Machine-learning estimates, not calculations

{"formula": "Nb5Si3(110) on top of CuGaTe2(110)", "xc": "ML-r2SCAN+rVV10", "remark": "this method failed a lab check: work of separation", "work of separation per unit area [J m⁻²]": 2.3}
{"formula": "Cs(110) on top of Ba2Nb5O9(001)", "xc": "ML-r2SCAN+rVV10", "work of separation per unit area [J m⁻²]": 0.8}